Surrogate-model predictions (not simulated directly):

With ML-r²SCAN, we obtain for Eu6Ca [R-3m] a plasma frequency ω_p of 1.38 eV. Calculations on monoclinic Sr8MgAu2 [C2/m] with ML-r²SCAN yield a plasma frequency ω_p of 2.07 eV. Calculations on orthorhombic Sc3Te5Se10 [Pmm2] with ML-r²SCAN yield a plasma frequency ω_p of 3.38 eV. With an ML model of the bands' velocities (r2SCAN, with PBEsol's spin-orbit correction), we obtain for orthorhombic CaSc2O3 [Immm] a r2SCAN plasma frequency of 4.21 eV. Calculations on tetragonal Zr2FeIn [P4/mmm] with ML-r²SCAN yield a plasma frequency ω_p of 3.29 eV. Calculations on MnPdAu [I4mm] with ML-r2SCAN, from the Fermi surface yield an average Drude plasma frequency of 5.81 eV. With ML-r²SCAN, we obtain for monoclinic Sc6Cu2O [P21/c] a plasma frequency ω_p of 1.41 eV. With ML-r²SCAN, we obtain for trigonal Mg6Ta3Al7Ni3Os3 [P3m1] a plasma frequency ω_p of 1.93 eV. Calculations on tetragonal Y6ZnMo3Au2 [P4/mmm] with ML-r²SCAN yield a plasma frequency ω_p of 3.71 eV. Calculations on Ba3Ag2Ge3 [Cmcm] with ML-r²SCAN yield a plasma frequency ω_p of 2.13 eV. With ML-r²SCAN, we obtain for trigonal MgRhTeO6 [P-31c] a plasma frequency ω_p of 1.11 eV. Calculations on orthorhombic Y2MoB6 [Pbam] with ML-r²SCAN yield a plasma frequency ω_p of 1.49 eV. Calculations on AgIn5S8 [R-3m] with ML-r2SCAN+rVV10 yield a plasma frequency ω_p of 0.58 eV. Calculations on monoclinic Al3Zr2Rh2 [C2/m] with ML-r²SCAN yield a plasma frequency ω_p of 3.70 eV. Calculations on orthorhombic Rh2ZrSi [Cmcm] with ML-r²SCAN yield a plasma frequency ω_p of 3.69 eV. With ML-r²SCAN, we obtain for tetragonal Al18Co10Ni7 [P-4m2] a r2SCAN plasma frequency of 3.78 eV. Calculations on monoclinic Ba3Sn2Bi3 [C2/m] with ML-r²SCAN yield a plasma frequency ω_p of 2.61 eV. Calculations on hexagonal Ca5Tl15RhPb6 [P63/mcm] with ML-r²SCAN yield a plasma frequency ω_p of 3.14 eV. Calculations on cubic CdSi [Pm-3m] with ML-r²SCAN yield a plasma frequency ω_p of 8.57 eV. With ML-r²SCAN, we obtain for In4GaSn [C2/m] a plasma frequency ω_p of 7.79 eV. Calculations on monoclinic Y6GeSi2Te3 [C2/m] with ML-r2SCAN+rVV10 yield a plasma frequency ω_p of 1.79 eV. Calculations on hexagonal Ac3SbN [P63/mmc] with ML-r2SCAN+rVV10 yield a plasma frequency ω_p of 2.87 eV. Calculations on orthorhombic CaLaAl2Ga6Ag8Pt2 [Pmmm] with ML-r²SCAN yield a plasma frequency ω_p of 4.83 eV. With ML-r²SCAN, we obtain for hexagonal YAg2Pd2Se3 [P-6m2] a plasma frequency ω_p of 2.92 eV.